Surrogate-model predictions for materials that may not exist:

1. HI2La [C2/m, no. 12]: ML-r2SCAN+rVV10 effective mass of holes 1.7 mₑ
2. C6H6ClN3 [P-6, no. 174]: ML-r2SCAN+rVV10 effective mass of holes 6 mₑ